Machine-learning estimates, not calculations

crystal  theory  remark  result
P63/mmc VP(10-10) on Pmn21 Cu3PSe4(010)  surrogate r2SCAN+rVV10  this method failed a lab check: work of separation  work per unit area to separate the interface into two free surfaces 1.15 J/m^2
tetragonal TaRu(110) with a TiSi₂(001) [Cmcm] overlayer  surrogate r2SCAN+rVV10  -  work per unit area to separate the interface into two free surfaces 4.5 J/m^2
P-3m1 Ti2O(10-10) on R3m GeTe(11-20)  surrogate r2SCAN+rVV10  this method failed a lab check: work of separation  work per unit area to separate the interface into two free surfaces 2.83 J/m^2
hexagonal HfB₂(0001) with a hexagonal Ti₃SiC₂(0001) overlayer  surrogate r2SCAN+rVV10  -  work per unit area to separate the interface into two free surfaces 7.81 J/m^2
P6/mmm NbAu2(10-10) on I41/amd TiO2(112)  surrogate r2SCAN+rVV10  this method failed a lab check: work of separation  work per unit area to separate the interface into two free surfaces 2.39 J/m^2
Zr(0001) coating on O-terminated PdCoO₂(0001) (delafossite type)  surrogate r2SCAN+rVV10  this method has passed no lab check, and failed one on pairs that react  reversible work per unit area to separate the interface into two free surfaces 6.07 J/m^2
cubic ScF₃(110) with a W(110) [Pm3̄n] overlayer  surrogate r2SCAN+rVV10  this method failed a lab check: work of separation  work per unit area to separate the interface into two free surfaces 1.03 J/m^2
Pnma IrGe(001) on R-3m Ba3P2O8(01-15)  surrogate r2SCAN+rVV10  this method failed a lab check: work of separation  work per unit area to separate the interface into two free surfaces 0.84 J/m^2
tetragonal TaRu(110) with a hexagonal Pd₂Si(112̄1) overlayer  surrogate r2SCAN+rVV10  -  work per unit area to separate the interface into two free surfaces 3.97 J/m^2
hexagonal BaAg₅(112̄1) with a rhombohedral LiPb(112̄0) overlayer  surrogate r2SCAN+rVV10  -  work per unit area to separate the interface into two free surfaces 1.12 J/m^2
rhombohedral Bi₂Te₃(0001) with an orthorhombic Ge₂ON₂(110) overlayer  surrogate r2SCAN+rVV10  -  work per unit area to separate the interface into two free surfaces 0.42 J/m^2
hexagonal FeSn(202̄1) with a cubic Co(111) overlayer  surrogate r2SCAN+rVV10  -  work per unit area to separate the interface into two free surfaces 3.16 J/m^2
orthorhombic FeAs₂(010) with a cubic YAg(111) overlayer  surrogate r2SCAN+rVV10  this method failed a lab check: work of separation  work per unit area to separate the interface into two free surfaces 3.01 J/m^2
cubic KMgH₃(100) with a cubic Ag(110) overlayer  surrogate r2SCAN+rVV10  this method failed a lab check: work of separation  work per unit area to separate the interface into two free surfaces 0.71 J/m^2
tetragonal Sn(110) with a trigonal IrGe₄(0001) overlayer  surrogate r2SCAN+rVV10  -  work per unit area to separate the interface into two free surfaces 1.69 J/m^2
hexagonal MnTe(0001) with a hexagonal Dy(0001) overlayer  surrogate r2SCAN+rVV10  this method failed a lab check: work of separation  work per unit area to separate the interface into two free surfaces 1.75 J/m^2
cubic LuRh₂(110) with a hexagonal ZrTe(101̄0) overlayer  surrogate r2SCAN+rVV10  -  work per unit area to separate the interface into two free surfaces 1.98 J/m^2
Au(111) on WSi2(101) (molybdenum disilicide structure)  surrogate r2SCAN+rVV10  this method has passed no lab check, and failed one on pairs that react  reversible work per unit area to separate the interface into two free surfaces 2.42 J/m^2
Rh(111) coating on TiO₂(001) (anatase structure)  surrogate r2SCAN+rVV10  this method failed a lab check: a work of adhesion's change between two substrates  reversible work per unit area to separate the interface into two free surfaces 1.51 J/m^2
monoclinic Ag₂SiS₃(001) with a cubic LiH(100) overlayer  surrogate r2SCAN+rVV10  -  work per unit area to separate the interface into two free surfaces 0.47 J/m^2
I-42m Cu2ZnGeSe4(001) on Pbam Ca2SnO4(010)  surrogate r2SCAN+rVV10  -  work per unit area to separate the interface into two free surfaces 1.14 J/m^2
Al(111) coating on Ta₂C(011̄1) (anti-CdI2 type)  surrogate r2SCAN+rVV10  this method has passed no lab check, and failed one on pairs that react  reversible work per unit area to separate the interface into two free surfaces 3.03 J/m^2
rhombohedral MgCN₂(011̄2) with a cubic Pt(110) overlayer  surrogate r2SCAN+rVV10  this method failed a lab check: work of separation  work per unit area to separate the interface into two free surfaces 0.92 J/m^2
trigonal BaZnO₂(0001) with a cubic ScAl₃(111) overlayer  surrogate r2SCAN+rVV10  this method failed a lab check: work of separation  work per unit area to separate the interface into two free surfaces 1.36 J/m^2